Estimated by a model fitted to DFT

P63/mmc RhTe(10-10) on P63/mmc Re(10-10); ML-estimated r²SCAN+rVV10; work of interfacial separation: 2.68 J m⁻²
Pt (111) on top of Hf-ended SrHfO$_{3}$ (010); ML-estimated r²SCAN+rVV10 (remark: this method failed a lab check: a work of adhesion's change between two substrates); work of separation (WoS): 1.53 J m⁻²
cubic NiAl (110)/cubic SrTiO$_{3}$ (110); ML-estimated r²SCAN+rVV10 (remark: this method failed a lab check: work of separation); work of interfacial separation: 1.28 J m⁻²
Be(0001) on Ta3N5(110) (pseudobrookite structure); ML-estimated r²SCAN+rVV10 (remark: this method failed its lab check); work of separation (WoS): 1.56 J m⁻²